Neural-network predictions for materials that may not exist (not calculations):

Within ML-r2SCAN with HSE06 band edges, the point defect Si$_{Te}$ in Ag2 Ge1 Te4 Zn1 [I-4] (Δμ at the growth limit of lowest defect ΔH$_f$) (remark: further charges may be stable) is found to have a formation energy E$_f$ of the defect with charge 0 for a Fermi level at the top of the valence band of 2.32 eV.
Er on Zn's site in ZnTiO3 [R-3] (in the growth that favours it most) was studied in ML-r2SCAN with HSE06 band edges (remark: further charges may be stable), where its formation energy E$_f$ of the defect with charge 0 for a Fermi level at the top of the valence band equals 1.51 eV.
Within ML-r2SCAN with HSE06 band edges, the point defect Ge$_{Sb}$ in Ag1 Ni1 S3 Sb1 [P2$_1$2$_1$2$_1$] (Δμ at the growth limit of lowest defect ΔH$_f$) (remark: further charges may be stable) is found to have a formation energy E$_f$ of the defect with charge 0 for a Fermi level at the top of the valence band of 1.20 eV.
Within ML-r2SCAN with HSE06 band edges, the point defect In$_{Sb}$ in Nb1 Ru1 Sb1 [F-43m] (Δμ at the growth limit of lowest defect ΔH$_f$) (remark: further charges may be stable) is found to have a formation energy E$_f$ of the defect with charge 0 for a Fermi level at the top of the valence band of 1.54 eV.
Within ML-r2SCAN+rVV10 with HSE06 band edges, the point defect O$_{S}$ in strontium sulphide [Fm-3m] (Δμ at the growth limit of lowest defect ΔH$_f$) (remark: further charges may be stable) is found to have a formation energy E$_f$ of the defect with charge 0 for a Fermi level at the top of the valence band of 0.98 eV.
Er on Sr's site in CdSr4Se5 [I-4m2] (in the growth that favours it most) was studied in ML-r2SCAN with HSE06 band edges (remark: further charges may be stable), where its formation energy E$_f$ of the defect with charge 0 for a Fermi level at the top of the valence band equals 1.03 eV.
The point defect Cr$_{Mg}$ in Cd3 Mg1 Te4 [Amm2] (Δμ at the growth limit of lowest defect ΔH$_f$) was studied in ML-r2SCAN+rVV10 with HSE06 band edges (remark: further charges may be stable), where its formation energy E$_f$ of the defect with charge 0 for a Fermi level at the top of the valence band equals 0.88 eV.
Within ML-r2SCAN+rVV10 with HSE06 band edges, the point defect Ge$_{Al}$ in Al1 P1 Sn1 Sr2 [P2$_1$/m] (Δμ at the growth limit of lowest defect ΔH$_f$) (remark: further charges may be stable) is found to have a formation energy E$_f$ of the defect with charge 0 for a Fermi level at the top of the valence band of 0.99 eV.
The point defect Mg$_{Al}$ in aluminum nitride [P6$_3$mc] (Δμ at the growth limit of lowest defect ΔH$_f$) was studied in ML-r2SCAN with HSE06 band edges (remark: further charges may be stable), where its formation energy E$_f$ of the defect with charge 0 for a Fermi level at the top of the valence band equals 2.22 eV.
The point defect Va$_{Ca}$ in Ca1 Cu1 La1 Se2 Te1 [Cmcm] (Δμ at the growth limit of lowest defect ΔH$_f$) was studied in ML-r2SCAN+rVV10 with HSE06 band edges (remark: further charges may be stable), where its formation energy E$_f$ of the defect with charge 0 for a Fermi level at the top of the valence band equals 1.88 eV.
The point defect Va$_{F}$ in Ag1 F4 Li1 Si1 Zn1 [I-4] (Δμ at the growth limit of lowest defect ΔH$_f$) was studied in ML-r2SCAN+rVV10 with HSE06 band edges (remark: further charges may be stable), where its formation energy E$_f$ of the defect with charge 0 for a Fermi level at the top of the valence band equals 1.87 eV.
The point defect Te$_{As}$ in Ag1 As1 Ba1 [Pnma] (Δμ at the growth limit of lowest defect ΔH$_f$) was studied in ML-r2SCAN with HSE06 band edges (remark: further charges may be stable), where its formation energy E$_f$ of the defect with charge 0 for a Fermi level at the top of the valence band equals 1.58 eV.
Within ML-r2SCAN with HSE06 band edges, the point defect N$_{O}$ in Li2 O2 Pd1 [Immm] (Δμ at the growth limit of lowest defect ΔH$_f$) (remark: further charges may be stable) is found to have a formation energy E$_f$ of the defect with charge 0 for a Fermi level at the top of the valence band of 2.96 eV.
Within ML-r2SCAN with HSE06 band edges, F on O's site in MgZnO2 [R-3m] (in the growth that favours it most) (remark: further charges may be stable) is found to have a formation energy E$_f$ of the defect with charge 0 for a Fermi level at the top of the valence band of 2.18 eV.
Within ML-r2SCAN+rVV10 with HSE06 band edges, the point defect Se$_{Be}$ in Be2 Se1 Te1 [I-42d] (Δμ at the growth limit of lowest defect ΔH$_f$) (remark: further charges may be stable) is found to have a formation energy E$_f$ of the defect with charge 0 for a Fermi level at the top of the valence band of 3.13 eV.
Within ML-r2SCAN with HSE06 band edges, the point defect Si$_{Sn}$ in Cu2 P4 Si1 Sn1 [I-4] (Δμ at the growth limit of lowest defect ΔH$_f$) (remark: further charges may be stable) is found to have a formation energy E$_f$ of the defect with charge 0 for a Fermi level at the top of the valence band of 0.11 eV.
The point defect Al$_{Zn}$ in Be1 Te3 Zn2 [Cc] (Δμ at the growth limit of lowest defect ΔH$_f$) was studied in ML-r2SCAN+rVV10 with HSE06 band edges (remark: further charges may be stable), where its formation energy E$_f$ of the defect with charge 0 for a Fermi level at the top of the valence band equals 1.64 eV.
Within ML-r2SCAN with HSE06 band edges, the point defect La$_{Ba}$ in double perovskite Ba$_2$ScSbO$_6$ (Δμ at the growth limit of lowest defect ΔH$_f$) (remark: further charges may be stable) is found to have a formation energy E$_f$ of the defect with charge 0 for a Fermi level at the top of the valence band of 1.97 eV.
Y on Ba's site in BaNbSbO6 [P-31c] (in the growth that favours it most) was studied in ML-r2SCAN with HSE06 band edges (remark: further charges may be stable), where its formation energy E$_f$ of the defect with charge 0 for a Fermi level at the top of the valence band equals 2.10 eV.
Al on Mg's site in Mg3HgTe4 [P-43m] (in the growth that favours it most) was studied in ML-r2SCAN+rVV10 with HSE06 band edges (remark: further charges may be stable), where its formation energy E$_f$ of the defect with charge 0 for a Fermi level at the top of the valence band equals 0.97 eV.
The point defect B$_{Si}$ in Ga2 Se4 Si1 [I222] (Δμ at the growth limit of lowest defect ΔH$_f$) was studied in ML-r2SCAN+rVV10 with HSE06 band edges (remark: further charges may be stable), where its formation energy E$_f$ of the defect with charge 0 for a Fermi level at the top of the valence band equals 1.44 eV.
Within ML-r2SCAN with HSE06 band edges, the point defect Mg$_{Si}$ in In1 N3 Si1 Sn1 [Pca2$_1$] (Δμ at the growth limit of lowest defect ΔH$_f$) (remark: further charges may be stable) is found to have a formation energy E$_f$ of the defect with charge 0 for a Fermi level at the top of the valence band of 2.70 eV.
Within ML-r2SCAN with HSE06 band edges, the point defect N$_{S}$ in beryllium sulphide [F-43m] (Δμ at the growth limit of lowest defect ΔH$_f$) (remark: further charges may be stable) is found to have a formation energy E$_f$ of the defect with charge 0 for a Fermi level at the top of the valence band of 2.67 eV.
Within ML-r2SCAN with HSE06 band edges, As on Sr's site in SrNd2O4 [Cmcm] (in the growth that favours it most) (remark: further charges may be stable) is found to have a formation energy E$_f$ of the defect with charge 0 for a Fermi level at the top of the valence band of 2.22 eV.
The point defect Ba$_{S}$ in Ba2 Cu2 Pa1 S5 [C2/m] (Δμ at the growth limit of lowest defect ΔH$_f$) was studied in ML-r2SCAN with HSE06 band edges (remark: further charges may be stable), where its formation energy E$_f$ of the defect with charge 0 for a Fermi level at the top of the valence band equals 4.64 eV.
Within ML-r2SCAN with HSE06 band edges, the point defect Pr$_{Ca}$ in C2 Ca3 Hf1 N6 [C2/m] (Δμ at the growth limit of lowest defect ΔH$_f$) (remark: further charges may be stable) is found to have a formation energy E$_f$ of the defect with charge 0 for a Fermi level at the top of the valence band of 1.11 eV.
The point defect F$_{S}$ in Cu1 Pt2 S4 [P2/m] (Δμ at the growth limit of lowest defect ΔH$_f$) was studied in ML-r2SCAN with HSE06 band edges (remark: further charges may be stable), where its formation energy E$_f$ of the defect with charge 0 for a Fermi level at the top of the valence band equals 1.39 eV.
Within ML-r2SCAN with HSE06 band edges, F on O's site in SiP2O7 [P63/m] (in the growth that favours it most) (remark: further charges may be stable) is found to have a formation energy E$_f$ of the defect with charge 0 for a Fermi level at the top of the valence band of 2.38 eV.
The point defect H$_{i}$ in magnesium metasilicate [C2/c] (Δμ at the growth limit of lowest defect ΔH$_f$) was studied in ML-r2SCAN with HSE06 band edges (remark: further charges may be stable), where its formation energy E$_f$ of the defect with charge 0 for a Fermi level at the top of the valence band equals 3.44 eV.
The point defect H$_{i}$ in Au1 Bi1 S2 [P3m1] (Δμ at the growth limit of lowest defect ΔH$_f$) was studied in ML-r2SCAN+rVV10 with HSE06 band edges (remark: further charges may be stable), where its formation energy E$_f$ of the defect with charge 0 for a Fermi level at the top of the valence band equals 1.53 eV.
Within ML-r2SCAN with HSE06 band edges, Ga on Sn's site in ZrNiSn [F-43m] (in the growth that favours it most) (remark: further charges may be stable) is found to have a formation energy E$_f$ of the defect with charge 0 for a Fermi level at the top of the valence band of 0.70 eV.
The point defect Se$_{S}$ in S1 Se3 Zr2 [P3m1] (Δμ at the growth limit of lowest defect ΔH$_f$) was studied in ML-r2SCAN+rVV10 with HSE06 band edges (remark: further charges may be stable), where its formation energy E$_f$ of the defect with charge 0 for a Fermi level at the top of the valence band equals -0.01 eV.